Estimates, from a fitted model

compound | ML-estimated band gap [eV]
BaNa$_{2}$SiSe$_{4}$ | 3.30
Rb2NaYI6 | 3.70
La$_{0.91}$Sc$_{0.09}$H$_{3}$ | 1.95
monoclinic Cd$_{3}$Sb$_{2}$(SCl$_{4}$)$_{2}$ (C2/m) | 3.34
monoclinic As$_{4}$Se$_{5}$ (P2$_{1}$/m) | 1.79
Ge$_{0.8}$Sn$_{0.2}$O$_{2}$ | 4.28
Sm(KS)$_{3}$ | 3.07
Be2SnSiAs4 | 1.43